Estimates from a network trained on simulations for materials that may not exist (not simulated directly):

We ran ML-r²SCAN on Cs5Rb3F8 (P-1) and found that its m$_{e}$* is 0.45 m0. When C$_{12}$H$_{9}$Cl$_{4}$NO$_{2}$ (P$\bar{1}$) is calculated with ML-r2SCAN+rVV10, the m$_{e}$* is 7.0 m0. We ran ML-r²SCAN on ordered Cs$_{1.5}$K$_{0.5}$NaBrF$_{6}$ (P3) and found that its m$_{e}$* is 6.8 m0. When Ta$_{18}$Cr$_{2}$As$_{2}$PO$_{55}$ (Cm) is calculated with ML-r²SCAN, the m$_{e}$* is 6.4 m0. We ran ML-r²SCAN on AgScSnS$_{3}$ (Cmcm) and found that its m$_{e}$* is 0.65 m0. We ran ML-r²SCAN on Na16Y7Al8InO32 (Cc) and found that its m$_{e}$* is 0.51 m0. When KAgLaCl5 (C2/c) is calculated with ML-r2SCAN+rVV10, the m$_{e}$* is 5.4 m0. When NaCa$_{2}$Ag$_{3}$Te$_{4}$ (R$\bar{3}$m) is calculated with ML-HSE06 with spin-orbit coupling where it matters, over all directions, the m$_{e}$* is 0.191 m0. When C$_{12}$H$_{7}$Cl$_{3}$ (R32) is calculated with ML-r2SCAN+rVV10, the m$_{e}$* is 4.4 m0. When Ca$_{3}$Al$_{2}$B$_{2}$O$_{6}$F$_{6}$ (Cm) is calculated with ML-r²SCAN, the m$_{e}$* is 0.60 m0. We ran ML-r²SCAN on RbNaIrF$_{6}$ (P312) and found that its m$_{e}$* is 30 m0. We ran ML-r2SCAN+rVV10 on W3MoS4Se4 (P3m1) and found that its m$_{e}$* is 0.52 m0. We ran ML-r2SCAN+rVV10 on Ta$_{2}$Nb$_{4}$O$_{15}$ (Pc) and found that its m$_{e}$* is 1.21 m0. We ran ML-r2SCAN+rVV10 on C$_{9}$H$_{18}$N$_{2}$O$_{3}$S (P2$_{1}$) and found that its m$_{e}$* is 6.2 m0. When NaHg(OCN)$_{3}$ (Pnma) is calculated with ML-r²SCAN, the m$_{e}$* is 2.05 m0. We ran ML-HSE06 with spin-orbit coupling where it matters, over all directions on HgAl$_{2}$S$_{2}$ (R$\bar{3}$m) and found that its m$_{e}$* is 0.36 m0.